Cs2Mn3S4 (Ibam) by ML-HSE06 → optical dielectric constant 4.27
a-Fe0.92B0.05P0.03 by ML-r²SCAN (remark: a learned potential made the glass; the modulus is about 15% above a fully relaxed glass's) → elastic modulus (E) 148 GPa
Ag(001)/ZnTiO3(10−14) (ilmenite structure) stack by ML-r2SCAN+rVV10 with HSE06 band edges → electron injection barrier 1.17 eV
monoclinic AuTa2Se6 (C2/m) by ML-r2SCAN+rVV10 → G 21.3 GPa
amorphous SiO2/HfO2 with an oxide layer of Ta, at 3.6×10¹⁴ cations/cm² by ML-r²SCAN (remark: a learned potential made the glass; this method failed a lab check; the HfO2 is largely crystalline) → ΔVth -0.220 V
monoclinic LaCuAg (C2/m), (10-1) slab by ML-r²SCAN → work function φ 3.06 eV
PtCr3 (Pm-3m) by ML-r²SCAN → electron-phonon resistivity at 300 K 28.6 uOhm cm
triclinic ZnAl2Te2Se2 (P1) by ML-HSE06 → estimated bandgap 2.72 eV
W5Mo2N8 (I4/mmm) by ML-r²SCAN → formation energy per atom -0.43 eV per atom
cubic Ca6ThO8 (Fm-3m) by ML-r²SCAN → static εr 14.3
tetragonal Ba5B18 (P4/mmm), (102) slab by ML-r²SCAN → surface formation energy 1.01 J m-2
triclinic Ca2Zn5Cu2Ag2Ir2Rh5 (P-1) by ML-r²SCAN → B0 135 GPa
orthorhombic BaZr5P3 (Cmcm) by ML-r²SCAN → electron-phonon resistivity at 300 K 94 uOhm cm
non-crystalline Sb0.2Te0.32Se0.48 by ML-HSE06 (remark: a learned potential made the glass) → estimated Eg (without band tails) 1.36 eV
KPt(SO4)2 (P-1) by ML-r²SCAN → effective mass of electrons 10.1 m0
HfRu contact on Si(100) by ML-r2SCAN with HSE06 band edges (remark: this method failed a lab check) → electron injection barrier 0.36 eV
Ba5In4Te4S7 (Imm2) by ML-r²SCAN → estimated bandgap 1.75 eV
amorphous Ba30As17In53 by ML-r2SCAN with HSE06's shift (remark: a learned potential made the glass; this method failed a lab check) → estimated Tauc gap 1.32 eV
tetragonal KTa3Mo3W3O26 (P-42_1m), potassium–tantalum anti-site defect pair, charge: 0 by ML-r²SCAN → formation energy of a pair of neighbouring anti-site defects 4.49 eV
Zn(0001)/BaO-terminated BaTiO3(001) (cubic perovskite structure) stack by ML-r2SCAN+rVV10 (remark: this method failed a lab check) → interfacial cleavage energy 0.65 J m-2
ScCoSi (Pnma), (101) surface by ML-r²SCAN → adsorption energy E_ads of S at the r2SCAN level -2.98 eV
monoclinic InSn2F9 (P2_1) by ML-r²SCAN → optical dielectric constant 2.54
orthorhombic SrBiF5 (P2_12_12_1), indium-on-bismuth substitution (InBi), in the growth that favours it most by ML-r2SCAN with HSE06 band edges (remark: further charges may be stable) → defect formation energy at mid-gap 0.77 eV
trigonal ordered FeNiI0.5Cl0.5O6 (P-31c) by ML-r²SCAN → formation energy per atom -0.87 eV per atom